Predictions of a model fitted to DFT (not calculations)

crystal, space group, functional, K/G
SrAg5Zn2, "Immm, orthorhombic", ML-r2SCAN, 3.42
Ta6Ti2SeS3N4, "Pmm2, orthorhombic", ML-r2SCAN, 1.62
La2NdGa6Fe8Ni15, R-3m, ML-r2SCAN, 2.70
Mg3Ga6Cu3Te4Se8, F222, ML-r2SCAN+rVV10, 2.41
Nd2PtO4, Cmce, ML-r2SCAN+U, 3.96
PrMnNbNi6, "R3m, rhombohedral", ML-r2SCAN, 2.33
V5Cr2Co5Mo8, "I4mm, tetragonal", ML-r2SCAN, 2.14
La3AgGa, "Cmcm, orthorhombic", ML-r2SCAN, 2.22
PdInTe6, "P-1, triclinic", ML-r2SCAN+rVV10, 2.39
CoGa2Pd, "Cmcm, orthorhombic", ML-r2SCAN, 2.89
Cu3IrAl3Si2, P-62m, ML-r2SCAN, 2.54
Ca2PdSb2, "P42/mcm, tetragonal", ML-r2SCAN, 2.32